- K6OSe2 in P-3m1: ML-r2SCAN+rVV10 hole mass 9.2 m_e
- K2Li6CeO6 in R-3: ML-r2SCAN hole mass 4.6 m_e
- Al4As2Se3 in P1: ML-r2SCAN+rVV10 hole mass 0.93 m_e
- Rb3Ag3Bi2 in R-3m: ML-r2SCAN+rVV10 hole mass 0.92 m_e
- V2LiNa3SeO10 in P-1: ML-r2SCAN hole mass 12.7 m_e
- UY2K2Se6 in C2/m: ML-r2SCAN+rVV10 hole mass 12.0 m_e
- Ca4Al6O12Te in I-43m: ML-r2SCAN hole mass 16.9 m_e
- LuFeAsO4 in C2/m: ML-r2SCAN+U hole mass 10.7 m_e
- Al2Li5F12 in Aea2: ML-r2SCAN hole mass 10.2 m_e
- Ba4AsSbBr2 in P2/m: ML-r2SCAN+rVV10 hole mass 1.48 m_e
- ZrCa2O4 in C2/m: ML-r2SCAN hole mass 2.07 m_e
- Nd5AgSe8 in I-4: ML-r2SCAN+rVV10 hole mass 0.93 m_e
- NaH2SeI in Pmma: ML-r2SCAN+rVV10 hole mass 1.29 m_e
- Mo3MgF20 in C2/m: ML-r2SCAN+U hole mass 24.9 m_e
- C32H16I2N8Sn in P-1: ML-r2SCAN+rVV10 hole mass 3.14 m_e
- Nb2O5P in Pnnm: ML-r2SCAN+U hole mass 3.7 m_e
- GaLaCa3Sb4 in Cc: ML-r2SCAN hole mass 0.35 m_e
- ordered In0.25Ga0.75P in P-43m: ML-r2SCAN hole mass 0.45 m_e
- Cs2Y3Bi3W4O22 in Cm: ML-r2SCAN hole mass 4.7 m_e
- NiFe2Cr3Al3Cl24 in P2/m: ML-r2SCAN+U hole mass 18.1 m_e
- Al2ZnCl8 in C2/m: ML-r2SCAN+rVV10 hole mass 4.7 m_e
- ordered Ge0.5Si0.5As in P2/m: ML-r2SCAN hole mass 0.52 m_e
- Rb2PbCd2S4 in C2/m: ML-r2SCAN+rVV10 hole mass 1.29 m_e
- Al5O7(OH) in P63mc: ML-r2SCAN hole mass 3.6 m_e
- Mg3SeTe2 in P-3m1: an ML model of a calculation of effective masses (r2SCAN on HSE06's structure, without spin-orbit coupling) mean hole mass 0.64 mₑ
- Tm3Ti2Ni4O15 in P321: ML-r2SCAN+U hole mass 3.9 m_e
- Li4CrTaO6 in P-3m1: ML-r2SCAN+U hole mass 9.5 m_e
- Gd8Sr3Cs2Se4O26 in P21/c: ML-r2SCAN hole mass 7.1 m_e
- PbTl3Y2Cs4Cl15 in C2: ML-r2SCAN+rVV10 hole mass 2.18 m_e
- YNaOTe in P4/nmm: ML-r2SCAN hole mass 0.57 m_e
- W8Cu7SrO32 in C2: ML-r2SCAN+U hole mass 7.0 m_e
- RbLi3Br4 in I-42m: ML-r2SCAN+rVV10 hole mass 2.38 m_e